Surrogate-model predictions

- wurtzite GaN, C on the Ga sublattice directly beside an extra F atom between lattice sites: ML-HSE06 (remark: shallow levels aren't counted) +1/0 level below the conduction band minimum 2.27 eV
- diamond, Be atom occupying a C site beside substitutional Be on the C sublattice: ML-HSE06 (remark: shallow levels aren't counted) +1/0 level below the conduction band minimum 5.1 eV
- bixbyite Sc2O3, C_i-H_i pair: surrogate HSE06 (remark: shallow levels aren't counted) distance of the +5/+3 level below the conduction band 3.74 eV
- monoclinic HfO2 [P21/c], nearest-neighbour configuration of one N atom in an interstitial position and the Cu_i defect: surrogate HSE06 (remark: shallow levels aren't counted) +1/0 transition level relative to the CBM (downward) 3.16 eV
- diamond cubic Si [Fd-3m], substitutional P on the Si sublattice paired with a H atom at an interstitial site: ML-predicted HSE06 (remark: shallow levels aren't counted) CBM-referenced depth of ε(+2/0) 1.06 eV
- 4H-SiC, As-on-Si substitution in the first coordination shell of I at a site normally held by C: ML-HSE06 (remark: shallow levels aren't counted) distance of the 0/-1 level below the conduction band 0.03 eV
- β-Si3N4, Al in place of one Si atom paired with a Br atom occupying a N site: estimated HSE06 (remark: shallow levels aren't counted) distance of the +1/-1 level below the conduction band 1.81 eV
- rhombohedral perovskite LaAlO3, single P atom replacing La immediately neighbouring one N atom in place of a host O atom: ML-HSE06 (remark: shallow levels aren't counted) +1/-1 level below the conduction band minimum 1.98 eV
- wurtzite ZnO, nearest-neighbor pair of Cd in place of one Zn atom and Ag substituting for Zn: estimated HSE06 (remark: shallow levels aren't counted) charge transition level (0/-1) below the conduction band minimum 1.29 eV
- low quartz (SiO2), Hf on Si's site next to Sb on Si's site: ML-predicted HSE06 (remark: shallow levels aren't counted) E_C − ε(+1/-1) 3.25 eV
- bixbyite Y2O3, F interstitial as a nearest neighbour of Cu at a site normally held by Y: surrogate HSE06 (remark: shallow levels aren't counted) CBM-referenced depth of ε(0/-1) 4.37 eV